Surrogate-model predictions

| Formula | Space group | Case | Method | Eb for neutral pair from neutral constituents (isolated defects minus complex) [eV] |
|---|---|---|---|---|
| HfO2 | Pca21 | Hf on O's site next to interstitial O | estimated hybrid DFT (HSE06) | 5.23 |